ML estimates (not first-principles results)

[ML-HSE06 with spin-orbit coupling where it matters, over all directions] Al₄Tb₂Ba₆O₁₅ (space group P2/c), carriers: electrons: mean electron effective mass = 0.58 electron masses
[ML-DFT (r2SCAN)] Sc₃SnNa₃O₈ (space group R3̄m): mean electron effective mass = 0.66 electron masses
[ML-r2SCAN+rVV10] RbGeBr3 (space group P212121): mean electron effective mass = 0.84 electron masses
[ML-r2SCAN+rVV10] SnGa₄Sb₂Te (space group I4̄2m): mean electron effective mass = 0.054 electron masses
[ML-r2SCAN+U] Mo₃O₄F₂ (space group P1̄): mean electron effective mass = 2.32 electron masses
[ML-r2SCAN+rVV10] Cs2ZnZrS4 (space group Fddd): mean electron effective mass = 1.71 electron masses
[ML-DFT (r2SCAN)] Ba14Tm7Ga8TeSe35 (space group P21/c): mean electron effective mass = 2.05 electron masses
[ML-DFT (r2SCAN)] GdCN₂F (space group Pnma): mean electron effective mass = 5.8 electron masses
[ML-DFT (r2SCAN)] ErPdF₆ (space group P1̄): mean electron effective mass = 9.0 electron masses
[ML-r2SCAN+rVV10] AgCd₄K₂Cl₁₂ (space group C2/m): mean electron effective mass = 10.2 electron masses
[ML-r2SCAN+rVV10] BaAgScTe2Se (space group Cmcm): mean electron effective mass = 0.64 electron masses
[ML-r2SCAN+rVV10] C₁₁H₁₆N₂O₃ (space group P1̄): mean electron effective mass = 6.9 electron masses
[ML-r2SCAN+rVV10] SrTe₂F₁₀ (space group C2/c): mean electron effective mass = 1.75 electron masses
[ML-r2SCAN+rVV10] SrSnSeS (space group P63mc): mean electron effective mass = 0.31 electron masses
[ML-DFT (r2SCAN)] AuLaBa₂O₆ (space group Fm3̄m): mean electron effective mass = 0.83 electron masses
[ML-DFT (r2SCAN)] Ba3Tb2O6 (space group P42/mnm): mean electron effective mass = 0.78 electron masses
[ML-r2SCAN+rVV10] Si₁₁H₁₇NO₄ (space group Cc): mean electron effective mass = 3.4 electron masses
[ML-DFT (r2SCAN)] Ga₃KFr₂F₁₂ (space group R3̄m): mean electron effective mass = 0.50 electron masses
[ML-r2SCAN+rVV10] K5NpBr2Cl7 (space group P2/c): mean electron effective mass = 33 electron masses
[ML-r2SCAN+rVV10] RhCaRbCl₆ (space group P312): mean electron effective mass = 9.6 electron masses
[ML-r2SCAN+rVV10] Sn₃NaK₃Se₈ (space group P4/nbm): mean electron effective mass = 0.47 electron masses
[ML-r2SCAN+rVV10] C₁₄H₁₀ClN₃S (space group P1̄): mean electron effective mass = 6.2 electron masses
[ML-DFT (r2SCAN)] Sr2B2O5 (space group P-1): mean electron effective mass = 0.54 electron masses
[ML-r2SCAN+rVV10] LaSrLiS₃ (space group Pnma): mean electron effective mass = 0.66 electron masses